Machine-learning estimates, not calculations

* Pu2C3-type Y2C3(100)/tetragonal BaMoO4(001): ML-estimated r2SCAN+rVV10 (remark: this method failed a lab check: work of separation) ideal work of separation 1.47 J m-2
* tetragonal Ba4Sb2O(001)/scheelite-type CaZnF4(001): ML-estimated r2SCAN+rVV10 ideal work of separation 0.78 J m-2
* tetragonal BaWO4(001)/orthorhombic SrZrO3(010): ML-estimated r2SCAN+rVV10 ideal work of separation 1.4 J m-2
* antifluorite Rh2P(110)/L12 VIr3(110): ML-estimated r2SCAN+rVV10 ideal work of separation 4.63 J m-2
* C15 MgCu2(100)/β-Mn-type Mo3Al2C(100): ML-estimated r2SCAN+rVV10 ideal work of separation 3.63 J m-2
* I41/amd TiO2(101) on Cmcm TlI(010): ML-estimated r2SCAN+rVV10 ideal work of separation 0.33 J m-2
* tetragonal ZrSiSe(001)/cubic LaMg(100): ML-estimated r2SCAN+rVV10 ideal work of separation 1.61 J m-2
* WC-type ZrTe(10-11)/α-Pa(110): ML-estimated r2SCAN+rVV10 ideal work of separation 2.66 J m-2
* monoclinic Pd7Se2(10-1)/tetragonal Ba3SiO5(001): ML-estimated r2SCAN+rVV10 (remark: this method failed a lab check: work of separation) ideal work of separation 1.04 J m-2
* fcc Au(111)/cubic RuAl(110): ML-estimated r2SCAN+rVV10 ideal work of separation 3.08 J m-2
* La(001) on B-ended MgB2(0001) (aluminium diboride structure): ML-estimated r2SCAN+rVV10 (remark: this method has passed no lab check, and failed one on pairs that react) ideal work of separation 4.25 J m-2
* Os(0001) on AlN(10−10) (wurtzite structure): ML-estimated r2SCAN+rVV10 (remark: this method failed its lab check) ideal work of separation 2.95 J m-2